## Na3Nb6Cr2Te5Se9 [I-4m2]
ML-r2SCAN+rVV10 results
formation energy per atom: -0.9 eV atom⁻¹

## triclinic sodium dimolybdate (Na2Mo2O7) [P-1, No. 2], (0 1 -1) facet
ML-DFT-PBEsol results
ionisation energy: 7.1 eV

## melt-quenched amorphous Zr0.51Hf0.21La0.18Ti0.1O1.91
ML-r2SCAN+rVV10 results
remark: a learned potential made the glass
mass density: 6.3 g/cm³

## tetragonal La2YAu3 [P4/mmm, No. 123]
ML-DFT-r2SCAN results
predicted bandgap: 0.0 eV

## RuAl2Sn4 [I4/mmm]
ML-DFT-r2SCAN results
free-carrier plasma frequency: 4.8 eV

## MoS2 monolayer in contact with Zn(10-10)
ML-r2SCAN+rVV10 with HSE06 band edges results
remark: this method failed a lab check
ΦBn: 0.5 eV

## (0 0 1) orthorhombic Y2ScSb surface [Pnma, No. 62]
ML-DFT-r2SCAN results
WF: 3.2 eV

## In0.3125Al0.5Ga0.1875As/Ga0.75In0.25P interface on InP(001)
ML-HSE06 + SOC results
remark: this method failed a lab check
conduction-band edge of the second layer above that of the first layer: 0.0 eV

## GaSb/Cd0.5625Mg0.4375S0.75Se0.25 on InP(001)
ML-HSE06 + SOC results
remark: this method failed a lab check
valence-band edge of the first layer above that of the second layer: 2.4 eV

## Cmcm BaPd(010)/Fddd TiSi2(001) junction
ML-r2SCAN+rVV10 results
remark: this method failed a lab check
separation work: 1.3 J/m^2

## monoclinic Po2Sb2Mo2Pb3S8 [C2/c, No. 15]
ML-HSE06+D3 results
formation energy per atom: -0.5 eV atom⁻¹

## orthorhombic SrAl2GeN4 [Pmn21, No. 31], 300 K
ML-DFT-r2SCAN results
lattice thermal conductivity κl in the absence of isotopic disorder: 18 W/m-K

## amorphous Si54Ti19P19Y8 oxide
ML-r2SCAN+rVV10 results
remark: a learned potential made the glass
mass density: 2.7 g/cm³

## Pnma Sr2Ge(100) on top of Fm-3m NaBr(100)
ML-r2SCAN+rVV10 with HSE06 band edges results
valence-band edge of the film above that of the substrate: 4.4 eV

## monoclinic Lu8TeIr3O24 [P21/c, No. 14]
ML-DFT-r2SCAN results
hole effective mass mp*: 8 m0

## monoclinic Mg2Nb4Bi3As6Ir3 [Cc, No. 9]
ML-DFT-r2SCAN results
electron effective mass: 0.6 m0

## SrPbTe2 [P4/mmm]
ML-r2SCAN and r2SCAN+rVV10 results
total (electronic + ionic) dielectric constant: 65

## amorphous Si86Al9Ti5 oxide
ML-DFT-r2SCAN results
remark: a learned potential made the glass
ΔEf: -2.9 eV atom⁻¹

## Mg-terminated KMgF3(001) (cubic perovskite structure)–Au(111) interface
ML-r2SCAN+rVV10 with HSE06 band edges results
ΦBn: 5.5 eV

## monoclinic AgC2O2 [P21/c, No. 14]
ML-DD-RSH-CAM with spin-orbit coupling results
predicted bandgap: 3.8 eV

## SiO2(101) (α-cristobalite structure)–La(111) interface
ML-r2SCAN+rVV10 with HSE06 band edges results
ΦBn: 2.3 eV

## ZrS3 monolayer in contact with Pt3Sn(111)
ML-r2SCAN+rVV10 with HSE06 band edges results
remark: this method failed a lab check
ΦBn: 0.2 eV

## Pd6Zn2Bi [C2/m]
ML-DFT-r2SCAN results
formation energy per atom: -0.3 eV atom⁻¹

## amorphous Ge19Si5Sb3S60Se13
ML-r2SCAN+D3 results
remark: a learned potential made the glass
predicted Eg excluding tail states: 2.3 eV